# Predictions of a model fitted to DFT for real and hypothetical materials (not calculations)

## monoclinic Al5FeY17GdO36 (space group Cm, No. 8)
ML-r2SCAN results
modulus of rigidity: 70 GPa